Estimates from a network trained on simulations (not calculations)

ZnTiO$_3$ (zinc metatitanate) in R$\bar{3}$, no. 148, O vacancy (V$_{O}$)
functional: ML-DD-RSH-CAM
remark: further charges may be stable
trap level E$_t$ − E$_v$ (+/0): 4.1 eV

Pb5ZrTi4O15 in Cmm2, Ni on Zr's site
functional: ML-DD-RSH-CAM
remark: further charges may be stable
trap level E$_t$ − E$_v$ (+/0): 0.0 eV